Approximate values from a learned model for materials that may not exist:

When CaCuPdY [Amm2, #38] is calculated with ML-r²SCAN, the DOS at the Fermi level (SOC included) is 0.622 per eV per atom.

When Ag2Mg6Mn [P-3m1, #164] is calculated with ML-r²SCAN, the B is 54 GPa.

We ran ML-r2SCAN+U shifted to the HSE06 gap on Y2O2IBr [P4mm] and found that its direct absorption edge (α = 10 μm⁻¹) is 5.63 eV.

We ran ML-r²SCAN on Ca2Cu15Zn2 [R-3m] and found that its longitudinal sound velocity is 4.75 km s⁻¹.